Surrogate-model predictions

| Compound | Theory | Remark | Ideal work of separation [J m⁻²] |
|---|---|---|---|
| NdZn(110)/Cu3Al(100) stack | ML-predicted r2SCAN+rVV10 | - | 2.5 |
| ruthenium diboride (001)/magnesium orthosilicate (100) stack | ML-predicted r2SCAN+rVV10 | this method failed a lab check: work of separation | 2.1 |
| Hf5Si3(10-10)/antimony selenide (101) stack | ML-predicted r2SCAN+rVV10 | this method failed a lab check: work of separation | 2.7 |
| Cu(111) on C(110) (diamond structure) | ML-predicted r2SCAN+rVV10 | this method failed its lab check | 3.2 |
| gallium fluoride (01-12)/OsAl2(001) stack | ML-predicted r2SCAN+rVV10 | - | 1.5 |
| arsenic telluride (201)/rubidium tetrafluoroaluminate (111) stack | ML-predicted r2SCAN+rVV10 | - | 0.2 |
| niobium phosphide (101)/ScPdSb(110) stack | ML-predicted r2SCAN+rVV10 | this method failed a lab check: work of separation | 2.1 |
| LiPb(01-12)/V3Sb(110) stack | ML-predicted r2SCAN+rVV10 | - | 2.7 |
| orthorhombic barium titanate (100)/lanthanum oxytelluride (101) stack | ML-predicted r2SCAN+rVV10 | - | 1.7 |
| tungsten ditelluride (001)/cobalt monogermanide (110) stack | ML-predicted r2SCAN+rVV10 | - | 1.1 |
| rubidium trisulfide (110)/zirconium diselenide (0001) stack | ML-predicted r2SCAN+rVV10 | - | 0.3 |
| ScNi2(100)/zinc antimonate (100) stack | ML-predicted r2SCAN+rVV10 | this method failed a lab check: work of separation | 4.7 |